* V₃O₁₀As (No. 2), (011) surface plane: ML-r2SCAN+U VBM depth below vacuum 8.66 eV
* Ca2TiO4 (I4/mmm), (110) surface: ML-r2SCAN+rVV10 VBM depth below vacuum 6.20 eV
* NaSbO3 (Pnma), (001) surface: ML-r2SCAN VBM depth below vacuum 6.88 eV
* AlNiHfLi (No. 216), (110) surface plane: ML-r2SCAN VBM depth below vacuum 3.57 eV
* InAl₃As₄ (No. 121), (102) surface plane: ML-r2SCAN VBM depth below vacuum 5.54 eV
* SnO₂ (No. 12), (201̄) surface plane: ML-r2SCAN VBM depth below vacuum 8.05 eV
* CuTiO3 (P-1), (001) surface: ML-r2SCAN VBM depth below vacuum 6.46 eV
* Ag2AuAsS4 (I-4), (120) surface: ML-r2SCAN VBM depth below vacuum 5.61 eV
* Mo₄Nd₂O₁₁ (No. 15), (001) surface plane: ML-r2SCAN (remark: 4f levels left out) VBM depth below vacuum 4.37 eV
* CdMg₄Te₅ (No. 82), (210) surface plane: ML-r2SCAN+rVV10 VBM depth below vacuum 5.98 eV
* CdS (No. 62), (101) surface plane: ML-r2SCAN+D4 VBM depth below vacuum 6.10 eV
* Cr₂Zn₆O₉ (No. 162), (0001) surface plane: ML-r2SCAN VBM depth below vacuum 4.93 eV
* AlSr₂SbO₆ (No. 87), (121) surface plane: ML-r2SCAN VBM depth below vacuum 6.01 eV
* HfAl₂ZnN₄ (No. 31), (110) surface plane: ML-r2SCAN+rVV10 VBM depth below vacuum 5.52 eV
* AlSiTe (No. 166), (101̄10) surface plane: ML-r2SCAN+rVV10 VBM depth below vacuum 5.16 eV
* TlB₁₅As₈N₈ (No. 5), (001) surface plane: ML-r2SCAN VBM depth below vacuum 4.36 eV